{"compound": "P-43m Cu3NbSe4(110) on R-3m RbLuO2(10-14), fit 3", "method": "ML-r2SCAN+rVV10 with HSE06 band edges", "VBO (Cu3NbSe4 − RbLuO2) [eV]": 0.85}
{"compound": "a-Sn7Se78S15", "method": "ML-r2SCAN+rVV10", "remark": "a learned potential made the glass", "density [g cm⁻³]": 4.03}
{"compound": "CuScO2(11-20) [P63/mmc] on a Sb2AsS2(20-1) [C2/m] substrate", "method": "ML-r2SCAN+rVV10 with HSE06 band edges", "VBO (CuScO2 − Sb2AsS2) [eV]": -0.96}
{"compound": "H6 In1 O6 Rb3", "space_group": "R-3c, #167", "method": "ML-HSE06", "ε∞": 2.52}
{"compound": "dicalcium stannate", "space_group": "P-3m1, #164", "method": "ML-r2SCAN", "bulk modulus B [GPa]": 96}
{"compound": "gadolinium(III) oxide", "space_group": "P-3m1, #164", "system": "(10-11) surface, from the bulk band edges", "method": "ML-r2SCAN", "valence band maximum below the vacuum level [eV]": 5.97}
{"compound": "Al4 Cu2 Fe2 O12 S3 Si3", "space_group": "Pm, #6", "system": "(012) surface, from the bulk band edges", "method": "ML-HSE06", "valence band maximum below the vacuum level [eV]": 5.94}
{"compound": "a-Sb5Te52Se43", "method": "ML-r2SCAN with HSE06's shift", "remark": "a learned potential made the glass; this method failed a lab check", "predicted optical band gap (Tauc) [eV]": 0.67}